Calculated results with some random noise added

When one N atom in place of a host As atom and the N-on-As substitution side by side in zinc-blende GaAs is calculated with approximate HSE06 (remark: at or just beyond a band edge in HSE06), the (0/-2) level measured from the valence band maximum is 1.58 eV.
When a complex of substitutional F on the O site and substitutional C on the O site at nearest-neighbour separation in bixbyite In2O3 is calculated with approximate HSE06, the transition level above valence band (+3/+1) is 2.52 eV.
When germanium replacing a silicon atom beside beryllium on the silicon site in 4H-SiC is calculated with approximate HSE06, the -1/-2 charge-state transition energy above the VBM is 1.19 eV.
We ran approximate HSE06 on a vacant La site beside Al at a La site in hexagonal La2O3 (remark: the host may rearrange around Al_La–v_La(-1); Al_La–v_La can rearrange into a lower defect) and found that its transition level above valence band (-1/-3) is 1.57 eV.
When Mg at a site normally held by Hf next to N substituting for O in polar orthorhombic HfO2 is calculated with approximate HSE06 (remark: Mg_Hf–N_O(-1) has rearranged away from the named sites; the host may rearrange around Mg_Hf–N_O(-1)), the transition level above valence band (-1/-3) is 2.43 eV.
When a nearest-neighbor pair of germanium replacing a silicon atom and an As_Si substitution in alpha-quartz SiO2 in P3221 is calculated with approximate HSE06, the thermodynamic +1/-1 level above the valence band is 4.12 eV.
We ran approximate HSE06 on a complex of C substituting for Ge and a vacancy left by a missing Ge atom at nearest-neighbour separation in diamond-cubic Ge and found that its transition level above valence band (-2/-3) is 0.72 eV.
We ran approximate HSE06 on a complex of carbon on the oxygen site and magnesium replacing a gallium atom in β-Ga2O3 and found that its ε(-1/-2) − E_V is 3.94 eV.
When Al on C's site next to Al on C's site in cubic diamond (C) is calculated with approximate HSE06, the ε(-1/-2) − E_V is 4.53 eV.
When the V_Si defect in the first coordination shell of P occupying one Si site in ZrSiO4 in I41/amd is calculated with approximate HSE06 (remark: the host may rearrange around P_Si–v_Si(+2); P_Si–v_Si(+1) can rearrange into a lower defect; the host may rearrange around P_Si–v_Si(+1); P_Si–v_Si can rearrange into a lower defect; a lower state of P_Si–v_Si(+2) may be missing), the ε(+2/+1) − E_V is 1.18 eV.
We ran approximate HSE06 on the 1NN complex of a vacant N site with a vacant Si site in orthorhombic Si2N2O (remark: v_N–v_Si(-1) can rearrange into a lower defect; v_N–v_Si(-2) can rearrange into a lower defect; v_N–v_Si can rearrange into a lower defect) and found that its -1/-2 level, VBM-referenced is 3.08 eV.
We ran approximate HSE06 on Li on the Ga sublattice and C on the Ga sublattice on neighbouring sites in wurtzite GaN and found that its ε(+1/0) referenced to the valence band edge is 0.29 eV.
We ran approximate HSE06 on the F_O-Si_Hf pair in Hf0.5Zr0.5O2 in hafnia's polar orthorhombic form, with Hf and Zr in alternate (001) planes (remark: some electrons of F_O–Si_Hf(-2) may be the host's own) and found that its thermodynamic -1/-2 level above the valence band is 5.04 eV.
We ran approximate HSE06 on Ga at a site normally held by Si adjacent to one Ga atom in place of a host Si atom in diamond cubic Si in Fd-3m and found that its transition level above valence band (-1/-2) is 0.69 eV.
We ran approximate HSE06 on chlorine on the oxygen site paired with a V_Al vacancy in alpha-Al2O3 in R-3c (remark: Cl_O–v_Al can rearrange into a lower defect) and found that its thermodynamic 0/-1 level above the valence band is 1.74 eV.
When F on S's site in 2H-MoS2 in P63/mmc is calculated with approximate HSE06, the transition level above valence band (+1/0) is 0.49 eV.
When the first-neighbour pair formed by Y occupying one Zr site and a single Ge atom replacing Zr in monoclinic ZrO2 is calculated with approximate HSE06, the location of ε(-1/-3) above the valence band edge is 3.74 eV.
We ran approximate HSE06 on a V_B vacancy beside an O atom occupying a N site in bulk hexagonal BN and found that its transition level above valence band (-1/-2) is 3.91 eV.
When interstitial H next to interstitial O in bixbyite Y2O3 is calculated with approximate HSE06, the transition level for -1/-3 relative to the VBM is 3.85 eV.